Estimated by a model fitted to DFT

Formula & Method & Remark & Result \\
\hline
D0a Cu$_3$Al(001)/tetragonal RbAlF$_4$(100) & ML-predicted r2SCAN+rVV10 & this method failed a lab check: work of separation & work of separation (WoS) 0.45 J m-2 \\
Ti-terminated Ti$_2$SnC(0001) covered by Al(001) & ML-predicted r2SCAN+rVV10 & this method has passed no lab check, and failed one on pairs that react & interfacial cleavage energy 3.99 J m-2 \\